Rough figures, taken from calculations and perturbed at random.

If you need the E<sub>c</sub>(BiTeCl) - E<sub>c</sub>(GaSe) for a bilayer with BiTeCl on top of GaSe, approximate r2SCAN+rVV10 with HSE06 band edges gives -2.34 eV.
Note on P42/mnm Bi2MgO6(100) on P63mc AlN(10-10): E<sub>c</sub>(Bi<sub>2</sub>MgO<sub>6</sub>) - E<sub>c</sub>(AlN) with approximate r2SCAN+rVV10 with HSE06 band edges is about -5.3 eV.
This section concerns a boron–silicon defect pair (B<sub>Si</sub>–Si<sub>N</sub>) in β-trisilicon tetranitride (remark: B_Si–Si_N(0) can rearrange into a lower defect; B_Si–Si_N(-2) can rearrange into a lower defect; B_Si–Si_N can rearrange into a lower defect), whose (0/2−) CTL above the VBM in approximate DFT (r2SCAN) is about 3.20 eV.
Approximate hybrid DFT (HSE06) | a zinc–vacancy defect pair (Zn<sub>Ga</sub>–V<sub>Ga</sub>) in zinc blende gallium(III) antimonide (F-43m) | binding energy of the complex (Fermi level at the conduction band minimum, energy cost of separating the pair) | about -0.84 eV
The approximate DFT (r2SCAN) value of the E<sub>form</sub>(vacancy) for diffusion of the Ru<sub>Al</sub>-V<sub>Al</sub> complex in fcc aluminium (Fm-3m) is about 0.92 eV.
We report the approximate r2SCAN+rVV10 with HSE06 band edges E<sub>c</sub>(MoSeTe) - E<sub>c</sub>(CdI<sub>2</sub>) for a bilayer with MoSeTe on top of CdI<sub>2</sub> as 0.2 eV.
[approximate hybrid DFT (HSE06)] The segregation energy from bulk In<sub>0.5</sub>Al<sub>0.5</sub>As for interfacial Ge occupying Al or In lattice sites in the In<sub>0.5</sub>Al<sub>0.5</sub>As/InP(001) heterostructure (1.43×10¹⁴ per cm²) is about 0.02 eV.
The table lists the approximate hybrid DFT (HSE06) binding energy of the complex (neutral pair from neutral constituents, energy cost of separating the pair) for a lanthanum–nitrogen defect pair (La<sub>Hf</sub>–N<sub>O</sub>) in ordered Hf<sub>0.5</sub>Zr<sub>0.5</sub>O<sub>2</sub> (Pc, an ordered alloy) as about 1.5 eV.
Turning to the 1L-SnS<sub>2</sub>/NiSi<sub>2</sub> (111) interface, the approximate r2SCAN+rVV10 unrelaxed separation energy per unit area amounts to about 0.60 J m-2.
As for Cd dissolved in Ir at 550 K, the grain boundary segregation energy for the lowest-energy site with approximate DFT (r2SCAN) comes out at -1.3 eV.
The approximate DFT (r2SCAN) data give the lowest energy found at a separation of 4.77 Å relative to the nearest-neighbor pair (charge state 0) for a sulfur divacancy (V<sub>S</sub>–V<sub>S</sub>) in molybdenite (moly disulfide) (P6<sub>3</sub>/mmc) as about 0.1 eV.
The approximate hybrid DFT (HSE06) number for the (−/2−) CTL below the CBM of an aluminum–beryllium defect pair (Al<sub>Si</sub>–Be<sub>Si</sub>) in 4H-carborundum is about 2.7 eV.
The short answer is that the approximate DFT (r2SCAN) free energy of grain boundary segregation for Fe dissolved in Pt at 650 K is about 0.0 eV.
